compound & symmetry & case & theory & remark & result \\
\hline
Cd7P10 & Fdd2, orthorhombic & - & ML-r2SCAN+rVV10 & - & bulk-to-shear modulus ratio 2.0 \\
PtBaO3 & Pnma, orthorhombic & - & ML-r2SCAN + SOC & - & r²SCAN energy gap with spin-orbit interaction 1.7 eV \\
BiNa2KBr6 & R3, rhombohedral & - & ML-r2SCAN+rVV10 shifted to the HSE06 gap & - & static refractive index n(0) 1.9 \\
Mn3Lu2CoP6O24 & P1, triclinic & - & ML-r2SCAN+U & - & ρ 4.4 g/cm3 \\
BaAlIO6 & P21 & - & ML-r2SCAN shifted to the HSE06 gap & - & static refractive index n(0) 1.8 \\
Zn3IrTi4 & P4/mmm, tetragonal & - & ML-r2SCAN & probably metallic, and in good metals electrons carry most of the heat & κ_ph,min 0.9 W/mK \\
SiPO4 & Imma, orthorhombic & - & ML-r2SCAN+U and HSE06 & - & index of refraction 1.56 \\
LiF & Pca21, orthorhombic & - & ML-r2SCAN+rVV10 and r2SCAN & - & maximum longitudinal piezoelectric voltage coefficient 134 mV m/N \\
SrPd3Ga & Imma & - & ML-r2SCAN & - & lowest plasmon excitation energy 9 eV \\
Ag2ZnGeSe2S2 & C2 & - & ML-r2SCAN and r2SCAN+rVV10 & - & index of refraction 2.7 \\
HfAlLaBaO6 & P3m1, trigonal & - & ML-r2SCAN & - & vibrational energy at 0 K 61 meV per atom \\
CrCa2BaN4 & Pmn21, orthorhombic & - & ML-r2SCAN & - & absolute value of the hydrostatic piezoelectric modulus d_h 3.4 pC/N \\
Ba4Pd2Au5 & P2/m & - & ML-r2SCAN & - & mean imaginary dielectric constant ε₂ due to interband transitions at wavelengths of 800 to 2500 nm 18 \\
Cmcm ScGe(010) on Pm-3n Mo3Si(111) & - & - & ML-r2SCAN+rVV10 & - & work function of the film minus that of the substrate -1.1 eV \\
LiAsBrF3 & P-1 & - & ML-r2SCAN shifted to the HSE06 gap & - & absorption threshold for vertical transitions at α = 1 μm⁻¹ 5.3 eV \\
Ru3CaSr5H18 & P3m1, trigonal & - & ML-r2SCAN + SOC & - & magnitude of the conduction-band spin splitting 1 meV \\
Co2Y17Ge11P3 & R32, rhombohedral & - & ML-r2SCAN & - & ρ 5.5 g/cm3 \\
AcLaAsSe & R3m, rhombohedral & - & ML-r2SCAN+rVV10 & - & imaginary part of the dielectric constant due to interband transitions at 0.75 eV 1.2 \\
AlTi6C3 & P21/m, monoclinic & - & ML-r2SCAN & - & resistivity–mean free path product (ρλ) 25 ×10⁻¹⁶ Ω m² \\
CeCoSb2 & P4/nmm & - & ML-r2SCAN & - & figure of merit ρλ along the optimal transport axis 15 ×10⁻¹⁶ Ω m² \\
MnSr5O6 & I-4, tetragonal & - & ML-r2SCAN+U & - & elastic constant C66 52 GPa \\
SnNiCaC2 & R3m, rhombohedral & - & ML-r2SCAN & - & max. atomic moment 0.5 Bohr magnetons \\
ScRhTe & F-43m & - & ML-r2SCAN & - & highest transverse thin-film piezoelectric coefficient e_31,f 0.24 C/m² \\
Zn4Cu2Sr9O14 & C2/m, monoclinic & N_O, under the most favorable growth conditions for the defect & ML-r2SCAN with HSE06 band edges & further charges may be stable & E_f(q = +2, E_F = E_VBM) 2.5 eV \\